# Learned estimates of DFT results for real and hypothetical materials (not calculations)

Q: What does ML-HSE06 + SOC give for Zn0.6875Cd0.3125Se/In0.625Al0.375As on InP(001) (remark: this method failed a lab check)?
A: The hole barrier from Zn$_{0.6875}$Cd$_{0.3125}$Se into In$_{0.625}$Al$_{0.375}$As is -0.6 eV.

Q: What does ML-HSE06 + SOC give for In0.5625Al0.0625Ga0.375As/AlAs on Al0.5Ga0.5P(001) (remark: this method failed a lab check)?
A: The hole barrier from In$_{0.5625}$Al$_{0.0625}$Ga$_{0.375}$As into AlAs is 0.8 eV.

Q: What does ML-HSE06 + SOC give for a Ga$_{0.4375}$In$_{0.5625}$As/InP$_{0.5625}$As$_{0.4375}$ heterostructure, coherently strained to (001)-oriented Al$_{0.1875}$Ga$_{0.8125}$Sb (remark: this method failed a lab check)?
A: The hole barrier from In$_{0.5625}$Ga$_{0.4375}$As into InAs$_{0.4375}$P$_{0.5625}$ is 0.3 eV.

Task: estimate the ML-HSE06 + SOC result for an In$_{0.0625}$Al$_{0.25}$Ga$_{0.6875}$As/Ga$_{0.8125}$In$_{0.1875}$P heterostructure, coherently strained to (001)-oriented GaAs (remark: this method failed a lab check).
Answer: hole barrier from In$_{0.0625}$Al$_{0.25}$Ga$_{0.6875}$As into In$_{0.1875}$Ga$_{0.8125}$P 0.2 eV

Task: estimate the ML-HSE06 + SOC result for a GaP/In$_{0.375}$Al$_{0.5}$Ga$_{0.125}$As$_{0.875}$P$_{0.125}$ heterostructure, coherently strained to (001)-oriented In$_{0.625}$Al$_{0.375}$P (remark: this method failed a lab check).
Answer: hole barrier from GaP into In$_{0.375}$Al$_{0.5}$Ga$_{0.125}$As$_{0.875}$P$_{0.125}$ 0.1 eV

Q: What does ML-HSE06 + SOC give for an Al$_{0.75}$Ga$_{0.25}$As$_{0.25}$Sb$_{0.75}$/ZnTe$_{0.8125}$S$_{0.1875}$ heterostructure, coherently strained to (110)-oriented MgSe (remark: this method failed a lab check)?
A: The hole barrier from Al$_{0.75}$Ga$_{0.25}$As$_{0.25}$Sb$_{0.75}$ into ZnS$_{0.1875}$Te$_{0.8125}$ is 0.6 eV.

Q: What does ML-HSE06 + SOC give for a Si$_{0.1875}$Ge$_{0.75}$Sn$_{0.0625}$/Sn$_{0.03125}$Si$_{0.96875}$ heterostructure, coherently strained to (001)-oriented Si (remark: this method failed a lab check)?
A: The hole barrier from Si$_{0.1875}$Ge$_{0.75}$Sn$_{0.0625}$ into Si$_{0.96875}$Sn$_{0.03125}$ is 0.9 eV.

Q: What does ML-HSE06 + SOC give for an Al$_{0.625}$In$_{0.375}$P/Al$_{0.25}$Ga$_{0.75}$As$_{0.25}$P$_{0.75}$ heterostructure, coherently strained to (110)-oriented GaAs (remark: this method failed a lab check)?
A: The hole barrier from In$_{0.375}$Al$_{0.625}$P into Al$_{0.25}$Ga$_{0.75}$As$_{0.25}$P$_{0.75}$ is -0.4 eV.

Q: What does ML-HSE06 + SOC give for Al0.9375Ga0.0625Sb/In0.1875Ga0.8125Sb on In0.375Al0.625As(001) (remark: this method failed a lab check)?
A: The hole barrier from Al$_{0.9375}$Ga$_{0.0625}$Sb into In$_{0.1875}$Ga$_{0.8125}$Sb is -0.5 eV.

Task: estimate the ML-HSE06 + SOC result for Si0.0625Ge0.9375/GaAs0.8125Sb0.1875 on AlP(001) (remark: this method failed a lab check).
Answer: hole barrier from Si$_{0.0625}$Ge$_{0.9375}$ into GaAs$_{0.8125}$Sb$_{0.1875}$ 0.3 eV

Task: estimate the ML-HSE06 + SOC result for a Ga$_{0.875}$Al$_{0.125}$N/Al$_{0.625}$In$_{0.375}$N heterostructure, coherently strained to (0001)-oriented Al$_{0.1875}$Ga$_{0.8125}$N (remark: this method failed a lab check).
Answer: hole barrier from Al$_{0.125}$Ga$_{0.875}$N into In$_{0.375}$Al$_{0.625}$N -0.2 eV

Task: estimate the ML-HSE06 + SOC result for an In$_{0.6875}$Ga$_{0.3125}$As$_{0.5625}$P$_{0.4375}$/GaAs heterostructure, coherently strained to (110)-oriented InP (remark: this method failed a lab check).
Answer: hole barrier from In$_{0.6875}$Ga$_{0.3125}$As$_{0.5625}$P$_{0.4375}$ into GaAs -0.3 eV

Q: What does ML-HSE06 + SOC give for a Cd$_{0.6875}$Zn$_{0.3125}$Te/Mg$_{0.3125}$Hg$_{0.6875}$Te heterostructure, coherently strained to (110)-oriented CdTe (remark: this method failed a lab check)?
A: The hole barrier from Zn$_{0.3125}$Cd$_{0.6875}$Te into Hg$_{0.6875}$Mg$_{0.3125}$Te is -0.1 eV.

Q: What does ML-HSE06 + SOC give for a GaAs/Al$_{0.125}$In$_{0.875}$P heterostructure, coherently strained to (001)-oriented In$_{0.25}$Al$_{0.75}$As (remark: this method failed a lab check)?
A: The hole barrier from GaAs into In$_{0.875}$Al$_{0.125}$P is 0.6 eV.

Q: What does ML-HSE06 + SOC give for an Al$_{0.5625}$Ga$_{0.4375}$As$_{0.1875}$P$_{0.8125}$/AlP$_{0.75}$As$_{0.25}$ heterostructure, coherently strained to (001)-oriented Al$_{0.1875}$Ga$_{0.8125}$P (remark: this method failed a lab check)?
A: The hole barrier from Al$_{0.5625}$Ga$_{0.4375}$As$_{0.1875}$P$_{0.8125}$ into AlAs$_{0.25}$P$_{0.75}$ is 0.2 eV.

Q: What does ML-HSE06 + SOC give for an InP/Ge$_{0.5}$Si$_{0.5}$ heterostructure, coherently strained to (001)-oriented Si$_{0.625}$Ge$_{0.375}$ (remark: this method failed a lab check)?
A: The hole barrier from InP into Si$_{0.5}$Ge$_{0.5}$ is -0.3 eV.

Task: estimate the ML-HSE06 + SOC result for a Ga$_{0.4375}$In$_{0.5625}$As/Ge$_{0.875}$Si$_{0.125}$ heterostructure, coherently strained to (001)-oriented In$_{0.375}$Ga$_{0.625}$As (remark: this method failed a lab check).
Answer: hole barrier from In$_{0.5625}$Ga$_{0.4375}$As into Si$_{0.125}$Ge$_{0.875}$ -0.5 eV

Task: estimate the ML-HSE06 + SOC result for an Al$_{0.875}$Ga$_{0.125}$As$_{0.8125}$Sb$_{0.1875}$/Ga$_{0.1875}$Al$_{0.8125}$As heterostructure, coherently strained to (001)-oriented AlAs$_{0.75}$Sb$_{0.25}$ (remark: this method failed a lab check).
Answer: hole barrier from Al$_{0.875}$Ga$_{0.125}$As$_{0.8125}$Sb$_{0.1875}$ into Al$_{0.8125}$Ga$_{0.1875}$As 0.2 eV

Task: estimate the ML-HSE06 + SOC result for a Ge$_{0.09375}$Si$_{0.90625}$/Si heterostructure, coherently strained to (001)-oriented Si$_{0.8125}$Ge$_{0.1875}$ (remark: this method failed a lab check).
Answer: hole barrier from Si$_{0.90625}$Ge$_{0.09375}$ into Si 0.0 eV

Q: What does ML-HSE06 + SOC give for Ge/Si0.28125Ge0.71875 on Si0.59Ge0.41(001) (remark: this method failed a lab check)?
A: The hole barrier from Ge into Si$_{0.28125}$Ge$_{0.71875}$ is 0.3 eV.

Q: What does ML-HSE06 + SOC give for a Ge$_{0.78125}$Si$_{0.21875}$/Si$_{0.25}$Ge$_{0.71875}$Sn$_{0.03125}$ heterostructure, coherently strained to (110)-oriented Ge (remark: this method failed a lab check)?
A: The hole barrier from Si$_{0.21875}$Ge$_{0.78125}$ into Si$_{0.25}$Ge$_{0.71875}$Sn$_{0.03125}$ is 0.0 eV.

Q: What does ML-HSE06 + SOC give for Cd0.5625Mg0.4375Se0.6875Te0.3125/AlAs0.4375Sb0.5625 on InP(001) (remark: this method failed a lab check)?
A: The hole barrier from Cd$_{0.5625}$Mg$_{0.4375}$Se$_{0.6875}$Te$_{0.3125}$ into AlAs$_{0.4375}$Sb$_{0.5625}$ is -0.8 eV.

Q: What does ML-HSE06 + SOC give for In0.125Al0.4375Ga0.4375N/GaN on AlN(0001) (remark: this method failed a lab check)?
A: The hole barrier from In$_{0.125}$Al$_{0.4375}$Ga$_{0.4375}$N into GaN is -0.1 eV.

Task: estimate the ML-HSE06 + SOC result for an InP$_{0.625}$As$_{0.375}$/In$_{0.1875}$Ga$_{0.8125}$As$_{0.8125}$P$_{0.1875}$ heterostructure, coherently strained to (001)-oriented GaAs (remark: this method failed a lab check).
Answer: hole barrier from InAs$_{0.375}$P$_{0.625}$ into In$_{0.1875}$Ga$_{0.8125}$As$_{0.8125}$P$_{0.1875}$ 0.0 eV